Neural-network predictions for real and hypothetical materials (not first-principles results).

Crystal & Theory & Remark & Static dielectric constant \\
\hline
amorphous Hf-B-Si-O (cation ratio Hf:B:Si = 67:28:5) & ML-DFT-r2SCAN & a learned potential made the glass & 13.7 \\
amorphous tungsten-hydrogen (57 at.% W and 43 at.% H, 2.272 g/cm3) & ML-DFT-r2SCAN & a learned potential made the glass & 16.1 \\
amorphous silicon-antimony-tellurium (17 at.% Si, 38 at.% Sb and 45 at.% Te) & ML-DFT-r2SCAN & a learned potential made the glass & 26.0 \\
amorphous Ga40Ag38Sr22 oxide & ML-DFT-r2SCAN & a learned potential made the glass & 13.5 \\